NaAl5S8 [P1] by ML-HSE06 → estimated band gap 3.64 eV
monoclinic Zr5TiInCu3N11 [P21, No. 4] by ML-r2SCANh (remark: without LO-TO splitting) → highest zone-center phonon 719 cm⁻¹
Sr2MgAs2 [Cmc21], C on As's site by ML-HSE06 (remark: further charges may be stable) → transition level above valence band (0/-1) 0.75 eV
cubic Mo2Ti3Mn [P4332, No. 212], (111)-oriented surface by ML-r²SCAN → surface energy 2.40 J/m²
a-PbZrOx (Pb:Zr = 74:26) by ML-r2SCAN+rVV10 (remark: a learned potential made the glass) → formation energy -2.02 eV/atom
Al2Mo3O12 [R-3c] by ML-HSE06 → estimated band gap 5.29 eV
AgCuGaAlS4 [I-4], Si on S's site by an ML model of the study of a defect (r2SCAN+rVV10, against HSE06's band edges) (remark: further charges may be stable) → defect's formation energy in mid-gap, under the growth that favours it 3.20 eV
monoclinic Ti2Sb2O9 [C2/m, No. 12] by ML-r2SCAN+U → shear modulus 92 GPa